Estimates, from a fitted model

Columns: ML-estimated refractive index; ML-estimated bandgap [electron-volts]; ML-estimated Young modulus [GPa]
Ca3Tm2(SiO4)3 = 1.75, 6.8, 177
Se2O = 2.39, 2.4, 24.2
Mg1.5Ca1.5SiO4F2 = 1.59, 7.7, 143
Tb2Ru2O7 = 2.79, 0.62, 220
Cs2Mn2Se3O12 = 1.69, 3.0, 40.9
Mn(ClO4)2 = 1.69, 4.4, 30.8
CdH4Br2O2 = 1.74, 4.7, 25.6
Bi2SeSI2 = 3.50, 1.4, 29.8